Estimates, from a fitted model

Columns: ML-estimated ΔH_f [eV/at.]; ML-estimated bulk modulus [GPa]; ML-estimated Debye temperature [kelvin]
LaOs, -0.13, 99, 170
Cu1.7Zn0.3O (copper zinc oxide), -0.72, 110, 230
Zn2C (zinc carbide), 0.15, 142, 510
RbSc3F10 (rubidium scandium fluoride), -4.11, 64, 420
intermetallic Fe2Ga5, -0.19, 106, 390
cubic neodymium digermanate (Fd-3m), -2.93, 213, 570
Zn3Bi4Br6O6, -1.29, 43.9, 190
orthorhombic intermetallic CoSn6 (Cmcm), -0.07, 65, 210
Mg0.22Zn0.78O, -2.09, 135, 450
Rb2TaI6 (rubidium tantalum iodide), -1.13, 11.7, 93
LiSb0.38Nb0.62O3, -2.46, 113, 530
Cl3 Gd3 I9 Mg1 Na1, -1.74, 19.9, 140
Co2TiIn, -0.35, 161, 390
MgAl2Ni, -0.38, 92, 460
cubic Rb3CeI6 (rubidium cerium iodide) (Fm-3m), -1.71, 11.3, 110
Ni3Se (nickel selenide), -0.20, 143, 310